Estimated by a model fitted to DFT

Compound, Functional, Remark, Work of separation (WoS) [J/m²]
Ag (111)/LuNbO4 (010) interface, estimated r2SCAN+rVV10, this method failed a lab check: work of separation, 0.5
Im-3m Nb(110) on C2/m Ca3V2O8(100), estimated r2SCAN+rVV10, this method failed a lab check: work of separation, 1.68
ScNi2 (100)/Fe3Al (111) interface, estimated r2SCAN+rVV10, -, 4.16
PdGa (100)/TiSi2 (111) [Fddd] interface, estimated r2SCAN+rVV10, -, 1.99